Within ML-DFT-r2SCAN, In5PtY2 (space group #63) is found to have a LSPR quality factor −ε′/ε″ (λ = 633 nm) of 0.20.

Al2La8Si (space group #12) was studied in ML-DFT-r2SCAN, where its LSPR quality factor −ε′/ε″ (λ = 633 nm) equals 0.29.

Pt4Pd3Sn5Sc2Ba2 (space group #11) was studied in ML-DFT-r2SCAN, where its LSPR quality factor −ε′/ε″ (λ = 633 nm) equals 0.16.

Within ML-DFT-r2SCAN, MnZr4Pd5 (space group P4/mmm) is found to have a LSPR quality factor −ε′/ε″ (λ = 633 nm) of 0.61.

Ba4Ge5Si2 (space group #10) was studied in ML-DFT-r2SCAN, where its LSPR quality factor −ε′/ε″ (λ = 633 nm) equals 0.02.

Within ML-DFT-r2SCAN, GaSrZn2 (space group Pmc21) is found to have a LSPR quality factor −ε′/ε″ (λ = 633 nm) of 0.11.

Within ML-DFT-r2SCAN, La2Ca4Ga3Sn (space group P-4m2) is found to have a LSPR quality factor −ε′/ε″ (λ = 633 nm) of 0.24.

Ga4AuIr3Sr2 (space group #115) was studied in ML-DFT-r2SCAN, where its LSPR quality factor −ε′/ε″ (λ = 633 nm) equals 0.35.

Within ML-DFT-r2SCAN, W3PbSn6Am4La2 (space group #65) is found to have a LSPR quality factor −ε′/ε″ (λ = 633 nm) of 0.00.

Ga5PdZr (space group #123) was studied in ML-DFT-r2SCAN, where its LSPR quality factor −ε′/ε″ (λ = 633 nm) equals 0.12.

Within ML-DFT-r2SCAN, CeZnNi4 (space group F-43m) is found to have a LSPR quality factor −ε′/ε″ (λ = 633 nm) of 0.28.

Within ML-DFT-r2SCAN, Cu2WZrGe4 (space group #99) is found to have a LSPR quality factor −ε′/ε″ (λ = 633 nm) of 0.00.